Q: What does ML-DFT-r2SCAN give for Sc4Cu3P8 in Ibam?
A: The sound velocity v_T (shear mode) is 3.80 km s⁻¹.

Task: estimate the ML-r2SCAN+U result for SrCr3O8 in Cm.
Answer: sound velocity v_T (shear mode) 3.00 km s⁻¹

Task: estimate the ML-DFT-r2SCAN result for CoMgGe4 in I422.
Answer: sound velocity v_T (shear mode) 2.68 km s⁻¹

Task: estimate the ML-DFT-r2SCAN result for FePt9Bi2 in P4/mmm.
Answer: sound velocity v_T (shear mode) 1.53 km s⁻¹

Task: estimate the ML-DFT-r2SCAN result for ScRh2Sb in I4/mmm.
Answer: sound velocity v_T (shear mode) 2.63 km s⁻¹

Q: What does ML-DFT-r2SCAN give for SrPd4Ga6 in P-6m2?
A: The sound velocity v_T (shear mode) is 2.06 km s⁻¹.

Q: What does ML-DFT-r2SCAN give for Ba3ZnO4 in R-3c?
A: The sound velocity v_T (shear mode) is 2.37 km s⁻¹.

Q: What does ML-r2SCAN+rVV10 give for Sb4Te4Pt5 in Pbca?
A: The sound velocity v_T (shear mode) is 2.09 km s⁻¹.

Q: What does ML-r2SCAN+rVV10 give for BiRuF7 in C2/m?
A: The sound velocity v_T (shear mode) is 1.87 km s⁻¹.

Task: estimate the ML-DFT-r2SCAN result for V4In23 in P63/mmc.
Answer: sound velocity v_T (shear mode) 1.86 km s⁻¹

Q: What does ML-DFT-r2SCAN give for YCuMgSe3 in P1?
A: The sound velocity v_T (shear mode) is 2.33 km s⁻¹.

Q: What does ML-DFT-r2SCAN give for Ag2Ga2GeO6 in C2/m?
A: The sound velocity v_T (shear mode) is 2.47 km s⁻¹.

Task: estimate the ML-DFT-r2SCAN result for RhSn5 in I4/mcm.
Answer: sound velocity v_T (shear mode) 1.84 km s⁻¹

Q: What does ML-r2SCAN+U give for Ba8Fe6GePb2F40 in C2/m?
A: The sound velocity v_T (shear mode) is 2.16 km s⁻¹.

Q: What does ML-DFT-r2SCAN give for Ga4Te6Pd5 in P312?
A: The sound velocity v_T (shear mode) is 1.71 km s⁻¹.

Task: estimate the ML-DFT-r2SCAN result for La6RhZn5 in Cmmm.
Answer: sound velocity v_T (shear mode) 1.79 km s⁻¹

Q: What does ML-r2SCAN+rVV10 give for BiNi3O2(SeO3)2I in Pmmn?
A: The sound velocity v_T (shear mode) is 2.44 km s⁻¹.

Task: estimate the ML-DFT-r2SCAN result for ordered PdIn0.75Al0.25 in P4/mmm.
Answer: sound velocity v_T (shear mode) 2.05 km s⁻¹

Task: estimate the ML-DFT-r2SCAN result for Zn2Co3 in I4/mmm.
Answer: sound velocity v_T (shear mode) 2.78 km s⁻¹

Q: What does ML-DFT-r2SCAN give for La3Co2Sn4 in C2/m?
A: The sound velocity v_T (shear mode) is 2.24 km s⁻¹.

Q: What does ML-DFT-r2SCAN give for Ba3Mg3Zn4Sn5PdRu2 in P-62m?
A: The sound velocity v_T (shear mode) is 2.07 km s⁻¹.

Q: What does ML-DFT-r2SCAN give for Sr2Rh3Ge in R-3m?
A: The sound velocity v_T (shear mode) is 2.33 km s⁻¹.

Task: estimate the ML-r2SCAN+rVV10 result for Sr5P2OS in Cmc21.
Answer: sound velocity v_T (shear mode) 2.60 km s⁻¹

Task: estimate the ML-DFT-r2SCAN result for ZrPd3Cu2 in P6/mmm.
Answer: sound velocity v_T (shear mode) 2.65 km s⁻¹